ML estimates for materials that may not exist (not calculations):

V2CaSrO7 in Pnma, No. 62; ML-DFT-r2SCAN; vibrational Helmholtz energy A_vib at 1000 K: -234 meV per atom
CoCdBrO6 in P312, No. 149; ML-DFT-HSE06; predicted smallest direct band-gap energy E_g,dir: 2.95 eV
AlErGe in Cmcm, No. 63; ML-DFT-r2SCAN; mass per unit volume: 7.50 g/cm³
BaAu2Ga in Pnma; ML-DFT-r2SCAN; imaginary dielectric function ε_2(633 nm): 17.0
Zr4LuBi3O14 in R-3m, No. 166; ML-r2SCAN with spin–orbit coupling; spin splitting of the valence band: 0.00 meV
BaMg6Si2As2 in I4/mmm; ML-GW (G0W0 from r2SCAN); predicted smallest direct band-gap energy E_g,dir: 1.22 eV
Zn3Pt2Sm in P6/mmm, No. 191; ML-DFT-r2SCAN (remark: probably metallic, and in good metals electrons carry most of the heat); lower limit of lattice thermal conductivity: 0.690 W/(m·K)
CuTi2BaO7 in C2/c, No. 15; ML-r2SCAN+U; mean-field transition temperature T_MF: 34 K
AlGaAgMg2 in P21/m, No. 11; ML-DFT-r2SCAN; Poisson ratio: 0.337
InZr3S6 in P63/mcm; ML-DFT-r2SCAN; imaginary dielectric function ε_2 (interband only) at 1.25 eV: 0.73
C4H6BeN8 in I-4c2; ML-r2SCAN+rVV10; shear-wave speed c_s: 2.49 km s⁻¹
Ga7Al3SbAs9 in Cc, No. 9; ML-r2SCAN+rVV10; Ranganathan–Ostoja-Starzewski anisotropy index: 0.39